Within ML-r2SCAN+rVV10, Ni2MoO5 in Cc (at 300 K) is found to have a frequency below which heat is carried (50%) of 61.3 cm-1.
RuAl(110) on WO3(001) (monoclinic tungsten trioxide structure) was studied in ML-r2SCAN+rVV10 (remark: this method failed a lab check), where its work of adhesion (at most twice the metal's surface energy) equals 1.01 J/m².